Estimates from a network trained on simulations for known or invented materials (not calculations):

formula  method  remark  result
amorphous Hf37Zr33Sr30 oxynitride with 19% N  ML-r²SCAN with HSE06's shift  a learned potential made the glass; this method failed a lab check  estimated Tauc gap energy E_T 3.85 eV
cubic RbI(100) with a cubic InP(110) overlayer  ML-r²SCAN+rVV10 with HSE06 band edges  -  VBM of InP relative to RbI 1.34 eV